AsKO$_7$P$_2$ [C2, #5] / ML-DFT-r2SCAN / mean electron effective mass: 2.18 m_e
LaO$_3$Tl [P6$_3$cm, #185] / ML-DFT-r2SCAN / mean electron effective mass: 0.44 m_e